ML-r2SCAN+rVV10 predicts that Au7Pd2In3Al6 [C2/m] has an elastic constant (C13) of 85 GPa.
ML-r²SCAN predicts that La2IrSn8 [I212121] has an elastic constant (C13) of 46 GPa.
ML-r²SCAN gives MoIr2Zn [P4/mmm] an elastic constant (C13) of 197 GPa.
ML-r²SCAN predicts that ZnCu3Rh2 [Cm] has an elastic constant (C13) of 136 GPa.
ML-r²SCAN gives GaRu4Hf2Sc [R-3m] an elastic constant (C13) of 136 GPa.
ML-r²SCAN predicts that Al3Co5Mo10W18 [P-6] has an elastic constant (C13) of 176 GPa.
ML-r²SCAN predicts that Al5Fe2Mn [I4/mmm] has an elastic constant (C13) of 81 GPa.
ML-r²SCAN gives Al6Rh4Ca [P4mm] an elastic constant (C13) of 89 GPa.
ML-r²SCAN gives Al3Ni2Ba [P6/mmm] an elastic constant (C13) of 53 GPa.
ML-r²SCAN predicts that MgSc3B7Ru2C3 [Immm] has an elastic constant (C13) of 118 GPa.
ML-r2SCAN+U predicts that W2Ga4Mn5Mg2O19 [Pc] has an elastic constant (C13) of 108 GPa.
ML-r2SCAN+rVV10 predicts that Ba2TeS [R-3m] has an elastic constant (C13) of 29 GPa.